Surrogate-model predictions

With ML-predicted r2SCAN+rVV10, we obtain for ThO2(111) with an YCu5(10-10) overlayer (remark: this method failed a lab check: work of separation) a separation work of 1.2 J/m².

Calculations on LaRh(010) with a NbRh3(100) overlayer with ML-predicted r2SCAN+rVV10 yield a separation work of 2.9 J/m².

With ML-predicted r2SCAN+rVV10, we obtain for SrTl(110) with a MoC(11-20) overlayer a separation work of 2.1 J/m².

Calculations on Ag(100) with a Pd13Te3(100) overlayer with ML-predicted r2SCAN+rVV10 yield a separation work of 2.3 J/m².

Calculations on Fdd2 Ba3P4(010) on Pnma LaAsTe(001) with ML-predicted r2SCAN+rVV10 yield a separation work of 0.9 J/m².

Calculations on LaH2(110) with a LaRu2(100) overlayer with ML-predicted r2SCAN+rVV10 yield a separation work of 2.2 J/m².

Calculations on LuIr2(111) with a Fe3Al(111) overlayer with ML-predicted r2SCAN+rVV10 yield a separation work of 4.3 J/m².

Calculations on ZrRu(100) with a Ni3C(10-14) overlayer with ML-predicted r2SCAN+rVV10 yield a separation work of 4.9 J/m².